Values estimated by a neural network for materials that may not exist (not first-principles results).

When Au(111) on a cubic perovskite-structured KMgF3(110) substrate is calculated with ML-r²SCAN+rVV10 (remark: this method failed a lab check), the work of separation is 0.4 J/m².
When Dy7Y5Zn7Ni7B2 (P3) is calculated with ML-DFT (r2SCAN), the phonon-limited resistivity at 300 K is 132 μΩ cm.